Estimates, from a fitted model

Table. ML-estimated low-frequency dielectric constant.
Mn0.2Sb0.8O2, 13.1
YbZnO3, 18.0
Cu2.43Ag0.15Ga0.23Se4, 13.4
SiC0.95O0.05, 9.9
DyMnS3, 19.2
MgGe2O5, 9.7
Al3AgP4O15, 5.6
P-3m1 Ca5Ta2P2O15, 15.2
Ca4Nb2O9, 17.2
CaPdCo2O6, 11.9
I41/amd Bi0.15Y0.85VO4, 13.3
Ba2GaCrO5, 13.9
Mn0.91Zn0.09O, 18.8
BaZr0.6Ti0.4O3, 88
RhAsO4, 9.5
La2CuSe4, 19.5